ML-DFT (r2SCAN) gives the monoclinic Th6C2N(001) surface (C2/m) a specific surface energy of 0.88 J/m^2.
ML-r²SCAN+rVV10 predicts that tetragonal Cs2TcICl5 (I4mm) has an effective mass of holes of 2.55 m_0.
ML-r²SCAN with HSE06's shift gives amorphous La24.8Al7.4Zr4.6Hf1.9O61.3 (remark: a learned potential made the glass; this method failed a lab check) a predicted optical band gap E_g from the Tauc plot of 5.27 eV.
ML-r²SCAN with HSE06's shift gives amorphous La87Mo13 oxide (remark: a learned potential made the glass; this method failed a lab check) a predicted optical band gap E_g from the Tauc plot of 4.03 eV.
ML-DFT (r2SCAN) gives orthorhombic Ba3Li3CuAg2Cl13 (Cmc2_1) a m_e* of 11.5 m_0.
ML-r²SCAN+rVV10 predicts that double-layer In2Te5 (remark: this method failed a lab check) has a W_sep of 0.283 J/m^2.
ML-r²SCAN+rVV10 gives double-layer MnAs2S4 (remark: this method failed a lab check) a W_sep of 0.299 J/m^2.
ML-r²SCAN with HSE06 band edges gives a Ge-on-Ga antisite defect in monoclinic RaAlGaGe2O8 (P2_1/c) (in the growth that favours it most) (remark: further charges may be stable) a formation energy with the Fermi level at midgap of -0.57 eV.